Estimates, from a fitted model

Columns: ML-estimated band gap [eV]; ML-estimated modulus of elasticity [gigapascals]
IrS1.92Se0.08: 0.88 153
AuLaAgSe3: 1.34 49.6
GeIn4S7: 2.10 55
WCoBa2Se6: 0.64 56
LuYSbPO8: 5.27 159
Cu0.8Na0.2AlS2: 2.92 77
Eu3P2S8: 2.33 49.9
Cs4Cu0.92Cd0.08Sb2Cl12: 1.36 18.7
EuSeCl: 1.70 58
K0.92Rb0.08Nb3Te2O12: 3.52 92
Ti0.93Ta0.07S2: 0.67 68
Mn0.29Zn0.71GeN2: 2.83 212
ZnBe2P2: 1.60 148
Sr2.6Ba0.4ScCrO6: 2.89 181
Hg3Cs2Te4: 1.82 24.9
Ru2NiCa3O9: 0.83 163